Learned estimates of DFT results

Formula, Space group, System, Theory, Remark, Result
Dy₃NiGaS₇, "P3̄m1, #164", -, ML-r2SCAN, -, static dielectric constant κ 15
Fm-3m KCl(100) on Fd-3m TiW(100) [bcc (100)], -, -, ML-r²SCAN+rVV10, this method failed a lab check, W_sep 0.6 J/m²
non-crystalline Al₀.₇₃Sn₀.₂₇O₀.₇₂N₀.₆₁, -, -, ML-r²SCAN+rVV10, a learned potential made the glass, per-atom formation energy -1.9 eV atom⁻¹
Hg2ZnO3, Cc, O vacancy, ML-HSE06, further charges may be stable, transition level ε(+/0) measured from the VBM 0.7 eV
MgFe₁₁CoSi₂O₁₈, "P1̄, #2", calculated at 300 K, ML-r²SCAN+U, -, phonon thermal conductivity of the isotopically pure crystal 8 W/m-K
yttrium (Y), "P6/mmm, #191", Mn at infinite dilution, ML-r2SCAN, -, solution energy E_sol (elemental solute reference) 0.5 eV
β-AlGaO3/β-Al0.75In0.25GaO3 on β-AlGaO3(001), -, -, an ML model of a dielectric-dependent hybrid + spin-orbit coupling, this method failed a lab check, ΔE_c (β-Al₀.₇₅In₀.₂₅GaO₃ relative to β-AlGaO₃) -0.6 eV
BaSnS₃, "Pnma, #62", H in an interstitial position (Hᵢ), ML-DD-RSH-CAM, further charges may be stable, transition level ε(+/0) measured from the VBM 1.9 eV
VB(101) (CrB type) covered by Cu(001), -, -, ML-r²SCAN+rVV10, this method failed a lab check, W_sep 3.7 J/m²
"junction between In₀.₈₁₂₅Al₀.₁₈₇₅As₀.₅P₀.₅ and InₓAl₁₋ₓAs (x = 0.3125), pseudomorphic on GaSb(001)", -, -, ML-HSE06 + spin-orbit coupling, this method failed a lab check, ΔE_v (In₀.₈₁₂₅Al₀.₁₈₇₅As₀.₅P₀.₅ relative to In₀.₃₁₂₅Al₀.₆₈₇₅As) 0.0 eV
lithium metaaluminate (LiAlO₂), "R3̄m, #166", -, ML-HSE06, without LO-TO splitting, highest phonon wavenumber at q = 0 (without LO–TO splitting) 716 cm-1
GdBi₂O₄Cl, "P4/mmm, #123", -, "ML-r²SCAN, quasi-harmonic to first order", -, average linear CTE at room temperature (r2SCAN) 12 ppm/°C